## NaCa2SeS2 (space group Immm)
ML-r2SCAN results
predicted band gap: 0.38 eV